Estimates from a network trained on simulations for possibly hypothetical materials

- LaTa3O9 [P21/m], (10-2) surface: ML-RPBE adsorption energy of N by RPBE 2.57 eV
- KSbO3-type Bi3Ir3O11, (110) face: an ML model of the study of adsorption in HSE06+D4 (starting from r2SCAN's structures) adsorption energy of N by HSE06+D4 0.41 eV